YPt2Sr (P63/mmc) | ML-DFT (r2SCAN) | absorption of a small sphere in water (700 to 1350 nm): 7.9 μm²/μm³
Ba2Si3 (No. 63) | ML-DFT (r2SCAN) | absorption of a small sphere in water (700 to 1350 nm): 10 μm²/μm³